Surrogate-model predictions

HfSiO4 in I41/amd, first-neighbour pair formed by Mn occupying one Hf site and P on the Si sublattice by ML-predicted HSE06 (remark: shallow levels aren't counted) -> E(+1/0) − E_VBM 2.19 eV